monoclinic As2 Ge1 La6 Se3 (C2/m) was studied in ML-r2SCAN+rVV10, where its ΔHf equals -1.99 eV/atom.
Within ML-r²SCAN, orthorhombic Mg4 Ni1 Sb1 (Immm) is found to have a ΔHf of -0.19 eV/atom.